Machine-learning estimates for possibly hypothetical materials (not calculations)

formula & space group & theory & resistivity at 300 K [μΩ cm] \\
\hline
Pr2RuZn4 & P4/nmm, no. 129 & ML-r²SCAN & 64 \\